Neither calculated nor measured, every value below is a machine-learned model's estimate of what the named method would find. Some random noise has been added.

Using ML-HSE06, we find that the pair dissociation energy (energy needed to split the neutral pair into isolated neutral defects) for Au on the Si sublattice directly beside the Sr-on-Ge substitution in SiGe is 2.0 eV.
We consider Ru at an interstitial site paired with one Re atom in place of a host Si atom at nearest-neighbour distance in SiGe, ordered as zinc blende (the real alloy is random), for which the ML-HSE06 pair binding energy (neutral charge states, negative if unbound) is 1.7 eV.
The ML-HSE06 number for the stepwise interstitial binding energy of interstitial Ag attached to the CV cluster in germanium (remark: all defects neutral) is about 3.6 eV.
In the case of a single Sb4V defect in Ge (Fd-3m) with a single Au interstitial attached (remark: all defects neutral), the stepwise interstitial binding energy from ML-HSE06 is about 2.60 eV.
Going by ML-HSE06, the defect binding energy (pair and separate parts all uncharged, positive means bound) for a complex of one Ag atom in an interstitial position and the Pd_Ge substitutional defect at nearest-neighbour separation in SiGe (F-43m) should be 1.7 eV.
Evaluating the interstitial-to-cluster binding energy for Ge containing an interstitial Zn atom attached to a complex of one vacancy and one N on adjoining lattice sites (remark: all defects neutral) with ML-HSE06 gives 4.23 eV.
